Neural-network predictions for real and hypothetical materials

| compound | space group | case | theory | remark | IP [eV] |
|---|---|---|---|---|---|
| WSnSrO6 | P312, No. 149 | (11-22) slab, from the bulk band edges | ML-HSE06 | - | 8.39 |
| BiSr2N2F | Pnma, No. 62 | (100) slab, from the bulk band edges | ML-HSE06 | - | 4.14 |
| C10H8N6 | P21/c, No. 14 | (110) slab, from the bulk band edges | ML-r2SCAN | - | 6.03 |
| C9H7NO4 | P21, No. 4 | (10-2) slab, from the bulk band edges | ML-r2SCAN | - | 6.02 |
| FrSbBrF3 | I-42m, No. 121 | (100) slab, from the bulk band edges | ML-HSE06 | - | 6.48 |
| Al2O2Se | C2/c, No. 15 | (110) slab, from the bulk band edges | ML-HSE06 | - | 6.89 |
| CoTiS3O12 | Cc, No. 9 | (010) slab, from the bulk band edges | ML-HSE06 | - | 9.66 |
| Ca3Y2Ga5Sb5As4 | P1 | (10-1) surface, from the bulk band edges | ML-HSE06 | - | 4.00 |
| ordered Ga0.25Al0.75N | Cm, No. 8 | (010) slab, from the bulk band edges | ML-r2SCAN | - | 6.09 |
| BeZnO2 | Pna21, No. 33 | (100) slab, from the bulk band edges | ML-r2SCAN | - | 6.67 |
| V4SrO9 | P2/c, No. 13 | (011) slab, from the bulk band edges | ML-r²SCAN+U | - | 6.01 |
| PaRbCs2F8 | I-4m2, No. 119 | (001) slab, from the bulk band edges | ML-r2SCAN | - | 7.13 |
| IrFe2BiO8 | Cmmm, No. 65 | (100) slab, from the bulk band edges | ML-r2SCAN | - | 6.66 |
| Si2Ge2BSe9 | Pc, No. 7 | (11-1) slab, from the bulk band edges | ML-r²SCAN+rVV10 | - | 5.80 |
| Sn2Mg2AsSb3 | C2, No. 5 | (100) slab, from the bulk band edges | ML-HSE06 | - | 5.10 |
| Sr2MgSb2 | Ibam | (110) surface, from the bulk band edges | ML-HSE06 | - | 2.96 |
| CuLaS2 | P21/c, No. 14 | (100) slab, from the bulk band edges | ML-HSE06 | - | 5.59 |
| Rb2AsF6Br | C2/m, No. 12 | (101) slab, from the bulk band edges | ML-r2SCAN | - | 6.99 |
| BaSiTeO6 | P312, No. 149 | (11-20) slab, from the bulk band edges | ML-HSE06 | - | 8.51 |
| TlSb5 | Pmc21, No. 26 | (010) slab, from the bulk band edges | ML-HSE06 | - | 4.35 |
| Rb2MgCdF6 | Fm-3m | (100) surface, from the bulk band edges | ML-r2SCAN | - | 6.78 |
| Nd2Sc3BWO12 | C2/c, No. 15 | (11-2) slab, from the bulk band edges | ML-HSE06 | 4f levels left out | 7.61 |
| CaCs2Cl4 | I4/mmm, No. 139 | (116) slab, from the bulk band edges | ML-r2SCAN | - | 6.79 |
| UK4O5 | I4/m, No. 87 | (110) slab, from the bulk band edges | ML-r2SCAN | - | 3.63 |